Surrogate-model predictions

## P4/mmm FePt(101) on Fm-3m Fe3Si(100)
estimated r²SCAN+rVV10 results
work of separation: 4.39 J/m²

## Ru(10-10)/LiCoO2(10-14) junction
estimated r²SCAN+rVV10 results
remark: this method failed a lab check: work of separation
work of separation: 2.71 J/m²

## NiTe2(0001)/GeSb2Te4(0001) junction
estimated r²SCAN+rVV10 results
remark: this method failed a lab check: work of separation
work of separation: 0.3 J/m²

## Cu6Sn5(100)/NaBr(110) junction
estimated r²SCAN+rVV10 results
remark: this method failed a lab check: work of separation
work of separation: 0.43 J/m²

## Cr(110)–Sr-terminated SrSnO3(010) interface
estimated r²SCAN+rVV10 results
remark: this method failed a lab check: a work of adhesion's change between two substrates
work of separation: 1.43 J/m²

## TiIr3(100)/TiTe2(0001) junction
estimated r²SCAN+rVV10 results
work of separation: 2.03 J/m²

## TiSi2(001) (Fddd)/PdCoO2(0001) junction
estimated r²SCAN+rVV10 results
work of separation: 5.77 J/m²

## Ni3Si(110)/Cu3Ge(100) junction
estimated r²SCAN+rVV10 results
work of separation: 3.64 J/m²

## Sc(0001)–BaSO4(100) interface
estimated r²SCAN+rVV10 results
remark: this method failed a lab check: a work of adhesion's change between two substrates
work of separation: 1.11 J/m²

## ThN(100)/AgTaF6(001) junction
estimated r²SCAN+rVV10 results
remark: this method failed a lab check: work of separation
work of separation: 1.81 J/m²

## NbPd3(101)/MgAu(111) junction
estimated r²SCAN+rVV10 results
work of separation: 3.13 J/m²

## RbH(110)/CuInTe2(110) junction
estimated r²SCAN+rVV10 results
work of separation: 1.01 J/m²

## TiO2(100) (P42/mnm)/LaSF(001) junction
estimated r²SCAN+rVV10 results
work of separation: 0.38 J/m²

## Pt3Ge2(001)/Pd2Si(10-10) junction
estimated r²SCAN+rVV10 results
work of separation: 2.61 J/m²

## YPd3(110)/Mo3Ge(110) junction
estimated r²SCAN+rVV10 results
work of separation: 4.35 J/m²

## P63/mmc Sm(0001) on P-3m1 MgCl2(0001)
estimated r²SCAN+rVV10 results
remark: this method failed a lab check: work of separation
work of separation: 0.29 J/m²